Values estimated by a neural network for possibly hypothetical materials

ML-r2SCAN predicts that Zn2Y2S5 [C2/c] has a ΔH_f of -1.7 eV per atom.